Migration of the lanthanum vacancy in La<sub>3</sub>O<sub>7</sub>Ta in No. 63 (ion charge: 3, path: the easiest) was studied in ML-r2SCAN on a learned potential's paths, where its migration energy equals 1.88 eV.
Migration of the germanium vacancy in As<sub>2</sub>Ge<sub>7</sub>Mn in No. 139 (path: the easiest) was studied in ML-r2SCAN on a learned potential's paths, where its migration energy equals 0.43 eV.